Rough figures, taken from calculations and perturbed at random

[approximate HSE06] monoclinic HfO2, Sr occupying one Hf site as a nearest neighbour of the Cu_i defect: energy of the 0/-1 transition below the conduction band bottom = 2.68 eV